Estimates, from a fitted model

# ML-estimated thermal conductivity [W/(m K)]; ML-estimated average atomic volume [Å³]; ML-estimated Debye temperature Θ_D [K]; ML-estimated enthalpy of formation from the elements [eV/atom]
SrGa2SiSe6: 0.68 25.3 227 -1.06
BaGa2O4: 3.67 15.55 356 -2.59
BaAl2GeTe6 [#146]: 0.58 33.5 172 -0.76
SbPdSF2: 1.62 17.80 210 -1.29
Sr2Si0.4Ge0.6 [#62]: 0.74 33.7 230 -0.53
Na4Fe2Co [#12]: 20.8 25.0 197 0.19
MgNiS: 6.6 14.69 426 -0.87
CsYGeSe4: 0.84 30.9 169 -1.33
CdS0.2Te0.8: 1.86 31.5 163 -0.55
RbAgSe: 0.88 28.4 176 -0.79
Yb0.2Sc1.8Si2O7 [#12]: 6.5 11.76 666 -3.53
Mg2Ge0.1Si0.9 [#225]: 4.65 21.4 565 -0.24